Estimated by a model fitted to DFT

film of rhombohedral As (0001) on cubic V<sub>3</sub>Si (110) by surrogate r2SCAN+rVV10 → work of separation 3.78 J/m²
film of orthorhombic Mo<sub>2</sub>C (010) on trigonal Hf<sub>2</sub>N<sub>2</sub>S (01-11) by surrogate r2SCAN+rVV10 (remark: this method failed a lab check: work of separation) → work of separation 2.73 J/m²
film of yellow TlI (111) on NaCl-type TmN (100) by surrogate r2SCAN+rVV10 → work of separation 0.49 J/m²
film of hexagonal BeO (0001)A on tetragonal MgF<sub>2</sub> (101) by surrogate r2SCAN+rVV10 → work of separation 1.27 J/m²
film of orthorhombic CaAg (111) on tetragonal AlInAs<sub>2</sub> (100) [zincblende (110)] by surrogate r2SCAN+rVV10 (remark: this method failed a lab check: work of separation) → work of separation 1.29 J/m²
film of cubic LaRh<sub>2</sub> (100) on body-centered cubic Mo (111) by surrogate r2SCAN+rVV10 → work of separation 3.9 J/m²
film of orthorhombic SrCO<sub>3</sub> (100) on corundum-type Cr<sub>2</sub>O<sub>3</sub> (0001) by surrogate r2SCAN+rVV10 → work of separation 1.11 J/m²
film of cubic PbS (111) on zircon-type CaCrO<sub>4</sub> (100) by surrogate r2SCAN+rVV10 → work of separation 0.32 J/m²
film of tetragonal YSi<sub>2</sub> (101) on cubic TiIr<sub>3</sub> (110) by surrogate r2SCAN+rVV10 → work of separation 4.92 J/m²
film of cubic CoAl (110) on cubic Si (100) by surrogate r2SCAN+rVV10 (remark: this method failed a lab check: work of separation) → work of separation 3.22 J/m²
film of face-centered cubic Pd (111) on CsCl-type HoRh (110) by surrogate r2SCAN+rVV10 → work of separation 3.81 J/m²
film of M'-type GdTaO<sub>4</sub> (010) on trigonal La<sub>2</sub>O<sub>3</sub> (0001) by surrogate r2SCAN+rVV10 → work of separation 1.36 J/m²